Values estimated by a neural network for materials that may not exist.

We ran ML-r2SCAN+U shifted to the HSE06 gap on orthorhombic SrInMnO(PO4)2 (Pnma, #62) and found that its refractive index at 589 nm (along c) is 1.8.
When orthorhombic Si9H11Rh3C3O2 (Pccm, #49) is calculated with ML-r2SCAN+rVV10 shifted to the HSE06 gap, the onset of direct absorption at 1 per μm is 2.7 eV.